Estimated by a model fitted to DFT

estimated r2SCAN+rVV10 predicts that Ni(111) on NaCl(110) (rock salt structure) (remark: this method failed a lab check: a work of adhesion's change between two substrates) has a work of separation of 0.68 J m-2.
estimated r2SCAN+rVV10 predicts that a calcium bromide (010)/Sr4P2O(001) stack has a work of separation of 0.39 J m-2.
estimated r2SCAN+rVV10 gives Pm-3m LaMg(110) on I4/m Ti5Se4(100) a work of separation of 1.23 J m-2.
estimated r2SCAN+rVV10 predicts that a Ti2GaN(0001)/zinc aluminate (111) stack (remark: this method failed a lab check: work of separation) has a work of separation of 3.57 J m-2.
estimated r2SCAN+rVV10 predicts that a SiC2N4(100)/cadmium metaarsenate (10-10) stack has a work of separation of 1.53 J m-2.
estimated r2SCAN+rVV10 predicts that R-3m RbLaO2(10-14) on Pm-3m K3OI(100) has a work of separation of 0.83 J m-2.
estimated r2SCAN+rVV10 gives P63/mmc Nb2GaC(0001) on R-3c Ga2O3(0001) (remark: this method failed a lab check: work of separation) a work of separation of 2.23 J m-2.
estimated r2SCAN+rVV10 predicts that an α-W(110)/rhodium silicide (110) stack has a work of separation of 4.11 J m-2.
estimated r2SCAN+rVV10 predicts that copper(001)/Co2Si-type dinickel silicide (100) (remark: this method has passed no lab check, and failed one on pairs that react) has a work of separation of 3.24 J m-2.
estimated r2SCAN+rVV10 predicts that a Mn3Ga(001)/tetragonal yttrium disilicide (101) stack has a work of separation of 2.97 J m-2.
estimated r2SCAN+rVV10 predicts that a titanium disilicide (001) (Fddd)/Ni2In3(01-11) stack has a work of separation of 2.26 J m-2.
estimated r2SCAN+rVV10 predicts that thallium(0001)/V-terminated cubic perovskite-type SrVO3(001) (remark: this method has passed no lab check, and failed one on pairs that react) has a work of separation of 0.7 J m-2.
estimated r2SCAN+rVV10 gives a scandium digermanide (021)/cobalt aluminide (110) stack a work of separation of 2.84 J m-2.
estimated r2SCAN+rVV10 gives a molybdenum(110)/zirconium monosulfide (001) stack a work of separation of 2.45 J m-2.
estimated r2SCAN+rVV10 predicts that AgMg(110)/ilmenite-type zinc metatitanate (10−14) (remark: this method failed a lab check: a work of adhesion's change between two substrates) has a work of separation of 1.11 J m-2.
estimated r2SCAN+rVV10 predicts that a trinickel silicide (110)/titanium trialuminide (001) stack has a work of separation of 4.63 J m-2.
estimated r2SCAN+rVV10 gives a LaCuO3(11-20)/yttrium monosilicide (111) stack a work of separation of 4.7 J m-2.
estimated r2SCAN+rVV10 predicts that a MgAl2C2(0001)/hexagonal boron nitride (0001) stack has a work of separation of 0.31 J m-2.
estimated r2SCAN+rVV10 predicts that P63/mmc Tm(0001) on F-43m BN(110) (remark: this method failed a lab check: work of separation) has a work of separation of 2.35 J m-2.
estimated r2SCAN+rVV10 gives a cobalt distannide (100)/tantalum pentoxide (100) stack (remark: this method failed a lab check: work of separation) a work of separation of 0.52 J m-2.
estimated r2SCAN+rVV10 predicts that P6/mmm YB2(10-11) on Fm-3m ScS(100) has a work of separation of 1.39 J m-2.
estimated r2SCAN+rVV10 predicts that a LaMg3(111)/α-W(111) stack has a work of separation of 3.31 J m-2.
estimated r2SCAN+rVV10 gives F-43m InSb(100) on P42/mnm NiF2(100) a work of separation of 0.5 J m-2.
estimated r2SCAN+rVV10 predicts that a tantalum monoboride (010)/calcium scandate (100) stack (remark: this method failed a lab check: work of separation) has a work of separation of 1.66 J m-2.
estimated r2SCAN+rVV10 predicts that Rh(001) on Pd2Si(10−11) (Fe2P structure) (remark: this method has passed no lab check, and failed one on pairs that react) has a work of separation of 3.8 J m-2.
estimated r2SCAN+rVV10 predicts that a LiZn(111)/copper(111) stack has a work of separation of 2.12 J m-2.
estimated r2SCAN+rVV10 gives P63mc MoN(11-20) on P21/c MoO2(010) a work of separation of 2.49 J m-2.
estimated r2SCAN+rVV10 gives a platinum monogermanide (101)/titanium diboride (10-11) stack a work of separation of 2.9 J m-2.
estimated r2SCAN+rVV10 gives a HoHg(110)/barium sulfide (100) stack (remark: this method failed a lab check: work of separation) a work of separation of 0.87 J m-2.
estimated r2SCAN+rVV10 gives an AlB2-type yttrium disilicide (10-11)/Nb2AlC(0001) stack a work of separation of 3.84 J m-2.
estimated r2SCAN+rVV10 gives a vanadium diboride (10-11)/dititanium carbide (111) stack a work of separation of 4.92 J m-2.
estimated r2SCAN+rVV10 gives a titanium monoxide (001)/tribarium silicate (110) stack (remark: this method failed a lab check: work of separation) a work of separation of 2.01 J m-2.